ML-r2SCAN meta-GGA predicts that YZr3Al8Mo24 (P-43m) has an ω_p of 3.5 eV. ML-r2SCAN meta-GGA predicts that Mg8SiGe3B24 (P6/mmm) has a B_0 of 161 GPa. ML-r2SCAN+rVV10 predicts that HfO2-BaO glass (47 mol% BaO, balance HfO2) (remark: a learned potential made the glass) has a per-atom formation energy of -3.5 eV per atom. ML-r2SCAN+rVV10 predicts that orthorhombic SrBi2Ta2O9(110)/rhombohedral ZnSnF6(01-12) (remark: this method failed a lab check) has an interface separation energy of 0.8 J/m². ML-r2SCAN+rVV10 with HSE06 band edges gives a cubic NaCl(100)/hexagonal ZnO(11-20) heterostructure a VBO (NaCl − ZnO) of -1.5 eV. ML-HSE06 with spin–orbit coupling gives the Al0.125Ga0.875As0.875P0.125/Al0.625Ga0.375P0.75Sb0.25 heterojunction grown on InP(001) (remark: this method failed a lab check) a VBO (Al0.125Ga0.875As0.875P0.125 − Al0.625Ga0.375P0.75Sb0.25) of 0.1 eV. ML-r2SCAN+rVV10 with HSE06 band edges gives a tetragonal HfO2(100)/cubic AlP(100) heterostructure, fit 2 a VBO (HfO2 − AlP) of -3.4 eV. ML-r2SCAN+rVV10 with HSE06 band edges predicts that the ZrC(100)/1L-MoSSe (S side down) contact (remark: this method failed a lab check) has an electron barrier height of 0.1 eV. ML-HSE06 with spin–orbit coupling gives InAs0.5625P0.4375/InAs0.0625P0.9375 on In0.375Al0.625As(001) (remark: this method failed a lab check) a CBO (InAs0.0625P0.9375 − InAs0.5625P0.4375) of 0.2 eV. ML-r2SCAN meta-GGA predicts that the (11-23) surface plane of Sr3Ca3Pb2O8 (R3m) has a surface energy per unit area of 0.7 J/m². ML-r2SCAN meta-GGA predicts that Ti3Rh2Zn (P4/mmm) has an ω_p of 3.8 eV. ML-r2SCAN+rVV10 with HSE06 band edges gives a tetragonal Ga2AsP(001) [zincblende (100)]/orthorhombic P2O5(100) heterostructure a VBO (Ga2AsP − P2O5) of 6.4 eV. ML-r2SCAN+rVV10 on a learned potential's paths predicts that Ca migration by the vacancy mechanism in Ca3Ga2Cu2As24 (R3) (charge: 2, path: the easiest) has a migration barrier of 1.4 eV. ML-HSE06 on a learned potential's paths gives Ag migration by the vacancy mechanism in AgCd2AlSe4 (I-42m) (charge: 1, path: the easiest) a migration barrier of 1.1 eV. ML-r2SCAN meta-GGA predicts that the Ti3Rh5/Ga2AsSb(110) interface has an interfacial energy γ of 0.6 J/m². ML-r2SCAN meta-GGA predicts that Hg4CaAs2I4 (P21) has an electronic dielectric constant of 6.3.